These calculated values have been blurred a little, so none is exact

crystal & symmetry & system & method & remark & result \\
\hline
Si-I & - & Ge-on-Si substitution next to an extra F atom between lattice sites & approximate HSE06 & - & association energy for Ge_Si(0) + F_i(-1) → Ge_Si–F_i(-1) 0.22 eV \\
orthorhombic Si2N2O & - & substitutional C on the N site and the N vacancy on neighbouring sites & approximate HSE06 & C_N–v_N(0) can rearrange into a lower defect; C_N–v_N can rearrange into a lower defect; v_N(0) can rearrange into a lower defect; v_N can rearrange into a lower defect & charge-neutral pair binding energy 1.72 eV \\
germanium & - & Zn(i) carrying total charge +2 & approximate r2SCAN & - & migration barrier (in all three dimensions) 0.08 eV \\
LiTaO3 & - & +4 state of interstitial Sn atoms, rhombohedral & approximate HSE06 & In r2SCAN the search met a form with two or more host atoms on other elements' sites, 2.0 eV under the path's top & rate-limiting migration barrier (in all three dimensions) 4.05 eV \\
theta-Al2O3 & - & Si on Al's site next to a vacancy of O & approximate HSE06 & Si_Al–v_O(-4) can rearrange into a lower defect; some electrons of Si_Al–v_O(-4) may be the host's own; Si_Al–v_O(-4) may not be converged & Fermi-level-dependent binding energy at the conduction band's bottom 1.5 eV \\
wurtzite AlN & - & Ge_Al-Mg_Al pair & approximate HSE06 & - & binding energy of the pair in charge state 0 0.71 eV \\
zircon, ZrSiO4 & - & single F atom replacing O directly beside a vacant O site & approximate HSE06 & the host may rearrange around F_O(-1) & binding energy when E_F lies at the host's own trapped electron's level 0.34 eV \\
HfZrO4 & Pc & complex of Y at a site normally held by Hf and the Sc-on-Hf substitution at nearest-neighbour separation, an ordered alloy & approximate HSE06 & - & neutral complex dissociation energy 0.25 eV \\
4H-SiC & P63mc & H_i defect and Sc occupying one Si site side by side & approximate HSE06 & - & binding energy evaluated at the valence band's top 1.63 eV \\
rutile GeO2 & - & Al_Ge-Al_Ge complex & approximate HSE06 & - & energy released by the reaction Al_Ge(-1) + Al_Ge(-1) → Al_Ge–Al_Ge(-2) -0.28 eV \\
monoclinic HfO2 & - & nearest-neighbor pair of titanium on the hafnium site and scandium at a hafnium site & approximate HSE06 & the host may rearrange around Sc_Hf–Ti_Hf(+1) & transition level above valence band (+1/0) 0.08 eV \\
rutile SnO2 & - & complex of N substituting for O and Zn replacing a Sn atom & approximate HSE06 & - & energy lowering upon pairing, N_O(+2) + Zn_Sn(0) → N_O–Zn_Sn(+2) 5.44 eV \\
β-Ga2O3 & - & Fe on Ga's site next to Hf on Ga's site & approximate HSE06 & - & binding energy in the neutral charge state 1.19 eV \\
alpha-quartz SiO2 & P3221 & B_Si-F_O complex & approximate HSE06 & - & complex binding energy for total charge 0 3.3 eV \\
wurtzite GaN & - & nearest-neighbor pair of scandium replacing a gallium atom and iron in place of one gallium atom & approximate HSE06 & - & pair binding energy (Fe_Ga(0) + Sc_Ga(0) + h⁺ → Fe_Ga–Sc_Ga(+1)) 0.07 eV \\
monoclinic ZrO2 & - & nearest-neighbour configuration of the Zr monovacancy and Ta on the Zr sublattice & approximate HSE06 & the host may rearrange around Ta_Zr–v_Zr(+1); the host may rearrange around v_Zr(0); v_Zr can rearrange into a lower defect & binding energy (positive if they attract) (Fermi level at the host's own trapped hole's level) -0.27 eV \\
zinc-blende GaAs & - & H interstitial next to an extra, interstitial H atom & approximate HSE06 & - & binding energy, neutral complex from neutral partners 2.65 eV \\
zinc-blende AlAs & F-43m & single O atom replacing As and the Al vacancy on neighbouring sites & approximate HSE06 & v_Al can rearrange into a lower defect & energy released by the reaction O_As(+1) + v_Al(-2) → O_As–v_Al(-1) 2.69 eV \\
β-Si3N4 & - & C on Si's site next to Ge on Si's site & approximate HSE06 & - & binding energy (positive if they attract) (C_Si(0) + Ge_Si(0) → C_Si–Ge_Si(0)) -0.1 eV \\